Machine-learning estimates, not calculations

compound  theory  remark  work of separation per unit area [J/m2]
InTe (111)/K<sub>2</sub>SO<sub>4</sub> (100) stack  estimated r2SCAN+rVV10  this method failed a lab check: work of separation  0.2
KSmS<sub>2</sub> (0001)/Ge<sub>2</sub>Sb<sub>2</sub>Te<sub>5</sub> (0001) stack  estimated r2SCAN+rVV10  -  0.25
PdSi (011)/cubic GeTe (100) stack  estimated r2SCAN+rVV10  this method failed a lab check: work of separation  1.14
ScAl<sub>3</sub> (100)/NdHg (110) stack  estimated r2SCAN+rVV10  -  2.04
Fm-3m Pd(100) on Pm-3m TbZn(110)  estimated r2SCAN+rVV10  -  4.19
Fm-3m Pt(100) on I4/mcm SrS2(112)  estimated r2SCAN+rVV10  this method failed a lab check: work of separation  2.13
cubic CuI (110)/LaLuO<sub>3</sub> (100) stack  estimated r2SCAN+rVV10  -  0.92
I41md TaAs(103) on P-6m2 LiPd(10-11)  estimated r2SCAN+rVV10  -  2.02